Machine-learning estimates, not calculations

Within estimated r2SCAN+rVV10, a SrIn2O4(100) [Pnma]/BN(0001) [P63/mmc] junction is found to have an ideal work of separation of 0.37 J/m2. Within estimated r2SCAN+rVV10, a Pt3Ge(211) [I4/mcm]/Lu(0001) [P63/mmc] junction is found to have an ideal work of separation of 4.99 J/m2. a Ca(100) [Fm-3m]/Cr5B3(001) [I4/mcm] junction was studied in estimated r2SCAN+rVV10, where its ideal work of separation equals 2.85 J/m2. a TiO2(110) [P42/mnm]/Ba2ZrO4(110) [I4/mmm] junction was studied in estimated r2SCAN+rVV10, where its ideal work of separation equals 1.58 J/m2.